Estimated by a model fitted to DFT

Compound  Space group  System  Theory  Remark  Result
β-Ga2O3  -  single K interstitial in the first coordination shell of the V_Ga defect  ML-estimated HSE06  shallow levels aren't counted  position of the -1/-2 level above the VBM 1.83 eV
polar orthorhombic HfO2  -  C at an O site next to W substituting for Hf  estimated HSE06  shallow levels aren't counted  +4/0 level relative to the VBM 2.57 eV
hafnon, HfSiO4  -  substitutional Ge on the Si site directly beside Ag on the Si sublattice  ML-HSE06  shallow levels aren't counted  -1/-2 level, VBM-referenced 2.21 eV
4H-SiC  -  Cl on the C site paired with interstitial Co  ML-predicted HSE06  shallow levels aren't counted  transition level above valence band (+2/+1) 2.18 eV
bulk 2H-WSe2  -  single Ga atom replacing W next to In at a site normally held by W  ML-predicted HSE06  shallow levels aren't counted  transition level above valence band (-1/-2) 0.87 eV
Hf0.5Zr0.5O2 in hafnia's polar orthorhombic form, with Hf and Zr in alternate (001) planes  -  In on Hf's site next to Li on Zr's site  surrogate HSE06  shallow levels aren't counted  energy of the -2/-4 transition above the valence band top 1.91 eV
α-Al2O3  -  Fe_Al-Li_Al pair  ML-predicted HSE06  shallow levels aren't counted  transition level for 0/-1 relative to the VBM 1.5 eV
zinc-blende SiGe  F-43m  Sc on Ge's site next to a vacancy of Ge, an ordered alloy  surrogate HSE06  shallow levels aren't counted  -1/-2 charge-state transition energy above the VBM 0.76 eV
hexagonal GaN  -  first-neighbour pair formed by a single Sb atom replacing Ga and a single Si atom replacing Ga  ML-predicted HSE06  shallow levels aren't counted  +2/+1 level, VBM-referenced 2.98 eV
crystalline InGaZnO4, with Ga and Zn ordered in rows  -  Y at an In site beside a Li atom occupying a Ga site  ML-HSE06  shallow levels aren't counted  -1/-2 thermodynamic level (from VBM) 1.14 eV
periclase (MgO)  -  nitrogen atom occupying an oxygen site next to antimony on the magnesium site  estimated HSE06  shallow levels aren't counted  transition level above valence band (+1/0) 3.82 eV
bixbyite Y2O3  -  Cu_Y-Cu_i pair  ML-HSE06  shallow levels aren't counted  +2/+1 level, VBM-referenced 0.87 eV
silicon  -  complex of a single Ti atom replacing Si and N at an interstitial site at nearest-neighbour separation  surrogate HSE06  shallow levels aren't counted  transition level above valence band (0/-1) 0.81 eV
fluorite CaF2  -  substitutional carbon on the fluorine sublattice next to a V_F vacancy  ML-HSE06  shallow levels aren't counted  +6/+4 level relative to the VBM 2.85 eV
beta-Si3N4  P63/m  Hf on the Si site beside a Ba_Si substitution  ML-HSE06  shallow levels aren't counted  transition level above valence band (+1/0) 0.58 eV
rhombohedral LaAlO3  -  vacancy left by a missing La atom paired with Na at an interstitial site at nearest-neighbour distance  estimated HSE06  shallow levels aren't counted  +1/0 level relative to the VBM 0.29 eV
zircon, ZrSiO4  -  In on Si's site next to Na on Zr's site  surrogate HSE06  shallow levels aren't counted  (+1/0) level measured from the valence band maximum 0.35 eV
quartz-type GeO2  -  nearest-neighbour configuration of the V_Ge defect and an interstitial Na atom  ML-HSE06  shallow levels aren't counted  transition level above valence band (-1/-3) 3.68 eV
litharge-type SnO  -  one S atom in place of a host O atom as a nearest neighbour of one Ga atom in place of a host Sn atom  ML-HSE06  shallow levels aren't counted  +1/0 ionization level above the VBM 0.18 eV
wurtzite ZnO  P63mc  Ba at a Zn site beside an Ag atom occupying a Zn site  ML-HSE06  shallow levels aren't counted  +1/0 charge-state transition energy above the VBM 0.3 eV
2H-MoS2  P63/mmc  Mg-on-Mo substitution with Nb substituting for Mo as its nearest neighbour  surrogate HSE06  shallow levels aren't counted  E(0/-1) − E_VBM 0.12 eV
zinc-blende BAs  -  nearest-neighbor pair of interstitial chromium and iron at a boron site  estimated HSE06  shallow levels aren't counted  transition level for 0/-1 relative to the VBM 1.72 eV
Si2N2O  Cmc21  Ba on the Si sublattice adjacent to the Mo_Si substitutional defect  estimated HSE06  shallow levels aren't counted  location of ε(0/-1) above the valence band edge 2.82 eV
bixbyite In2O3  -  Sn at a site normally held by In paired with Ga at a site normally held by O at nearest-neighbour distance  estimated HSE06  shallow levels aren't counted  ε(+2/+1) above the valence band maximum 1.69 eV
monoclinic ZrO2  P21/c  Al on Zr's site next to Si on Zr's site  estimated HSE06  shallow levels aren't counted  0/-1 level relative to the VBM 1.01 eV
alpha-quartz SiO2  P3221  Lu_Si-Cu_i complex  surrogate HSE06  shallow levels aren't counted  transition level above valence band (0/-2) 6.68 eV
wurtzite AlN  P63mc  complex of arsenic in place of one aluminum atom and a Mn_i interstitial  ML-predicted HSE06  shallow levels aren't counted  +1/0 thermodynamic level (from VBM) 3.45 eV
diamond  -  complex of a Cu_i interstitial and a Ni atom at an interstitial site  surrogate HSE06  shallow levels aren't counted  +1/0 ionization level above the VBM 2.61 eV
cuprite Cu2O  -  complex of In occupying one Cu site and the Lu-on-Cu substitution at nearest-neighbour separation  estimated HSE06  shallow levels aren't counted  ε(+2/+1) above the valence band maximum 1.14 eV
cubic InP  F-43m  S_P-Li_i complex  ML-estimated HSE06  shallow levels aren't counted  +2/0 thermodynamic level (from VBM) 1.35 eV
CuAu-I ordered InGaAs2  -  extra H atom between lattice sites next to substitutional Ti on the In site, an ordered alloy  ML-HSE06  shallow levels aren't counted  ε(+2/0) referenced to the valence band edge 0.47 eV
zinc-blende AlAs  -  F atom occupying an As site next to F at an As site  ML-estimated HSE06  shallow levels aren't counted  (+2/0) level measured from the valence band maximum 1 eV